compound & symmetry & case & method & remark & result \\
\hline
ZnAl2TeS3 & P1 & - & ML-r2SCAN and HSE06 & - & ε0 − ε∞ 2.8 \\
Al4B4Ca2ClH8NaO20 & P4/nmm & - & ML-r2SCAN+SOC & - & CB spin splitting 0 meV \\
bismuth telluride Bi2Te3 & Fddd & at 300 kelvin & ML-r2SCAN+rVV10 & - & median relaxation time of heat-carrying phonons 24 ps \\
palladium sulfide PdS2 & R-3m & at 300 kelvin & ML-r2SCAN+rVV10 & - & specific-heat-weighted anharmonic phonon linewidth in percent of frequency 0.4 \\
Pd3Cu2Cd9 & Immm & - & ML-r2SCAN meta-GGA & probably metallic, and in good metals electrons carry most of the heat & κ_min 0.57 W m⁻¹ K⁻¹ \\
CaPd4Ga2 intermetallic & P42/mnm & - & ML-r2SCAN meta-GGA & - & width of the hyperbolic frequency range 0.00 eV \\
Ca5Ta4O15 & P-3c1 & - & ML-r2SCAN meta-GGA & - & m* of holes parallel to the (001) plane 4 m_0 \\
copper nickel telluride CuNiTe2 & P-1 & - & ML-r2SCAN meta-GGA & - & sound velocity vT (shear mode) 1.7 km/s \\
rubidium lithium rhodium chloride Rb2LiRhCl6 & P-3m1 & - & ML-r2SCAN+rVV10 shifted to the HSE06 gap & - & Δn(λ → ∞) 0.016 \\
Zr5Si2Bi2 & Cmce & - & ML-r2SCAN meta-GGA & - & reflectance at a wavelength of 550 nm 44 % \\
CsScInS3 & R3m & - & ML-r2SCAN meta-GGA & - & elastic stiffness C44 19 GPa \\
BaMg2TiIn intermetallic & P4/mmm & - & ML-r2SCAN meta-GGA & - & fraction of daylight transmitted by a 10-nm-thick film 28 % \\
bismuth tantalum oxide Bi3TaO7 & Cmmm & - & ML-r2SCAN meta-GGA & - & average elastic wave velocity vm 2.8 km/s \\
rhodium vanadium telluride RhV3Te6 & P-1 & - & ML-r2SCAN meta-GGA & - & ωp,min 0.7 eV \\
Hf3Pb2Sb4 & P-62m & - & ML-r2SCAN meta-GGA & - & interband ε2 at 5 eV 11 \\
C10H11Cl2Nb3Pd & P-1 & - & ML-r2SCAN+SOC & - & conduction-band spin-splitting constant α 0.000 eV Å \\